Task: estimate the ML-r2SCAN+rVV10 result for a bilayer of HfSCl (remark: this method failed a lab check).
Answer: work of adhesion (W$_{ad}$) 0.260 J/m²

Task: estimate the ML-r2SCAN+rVV10 result for a bilayer of InI (remark: this method failed a lab check).
Answer: work of adhesion (W$_{ad}$) 0.267 J/m²

Task: estimate the ML-r2SCAN+rVV10 result for a bilayer of NbS$_{3}$ (remark: this method failed a lab check).
Answer: work of adhesion (W$_{ad}$) 0.337 J/m²

Task: estimate the ML-r2SCAN+rVV10 result for Bi bilayer (group 64) (remark: this method failed a lab check).
Answer: work of adhesion (W$_{ad}$) 0.374 J/m²

Q: What does ML-r2SCAN+rVV10 give for a bilayer of NbOsS$_{4}$ (remark: this method failed a lab check)?
A: The work of adhesion (W$_{ad}$) is 0.370 J/m².

Q: What does ML-r2SCAN+rVV10 give for a bilayer of ScAgP$_{2}$Se$_{6}$ (remark: this method failed a lab check)?
A: The work of adhesion (W$_{ad}$) is 0.253 J/m².

Q: What does ML-r2SCAN+rVV10 give for a bilayer of AgNH$_{3}$Br (remark: this method failed a lab check)?
A: The work of adhesion (W$_{ad}$) is 0.325 J/m².

Q: What does ML-r2SCAN+rVV10 give for a bilayer of WCu$_{2}$Te$_{4}$ (remark: this method failed a lab check)?
A: The work of adhesion (W$_{ad}$) is 0.338 J/m².

Q: What does ML-r2SCAN+rVV10 give for a bilayer of NbMoS$_{4}$ (remark: this method failed a lab check)?
A: The work of adhesion (W$_{ad}$) is 0.379 J/m².

Q: What does ML-r2SCAN+rVV10 give for BL La$_{2}$GeI$_{2}$ (SG #166) (remark: this method failed a lab check)?
A: The work of adhesion (W$_{ad}$) is 0.197 J/m².

Task: estimate the ML-r2SCAN+rVV10 result for a bilayer of NbPd$_{2}$Ge$_{2}$ (remark: this method failed a lab check).
Answer: work of adhesion (W$_{ad}$) 0.433 J/m²

Q: What does ML-r2SCAN+rVV10 give for bilayer TaNiTe5 (remark: this method failed a lab check)?
A: The work of adhesion (W$_{ad}$) is 0.347 J/m².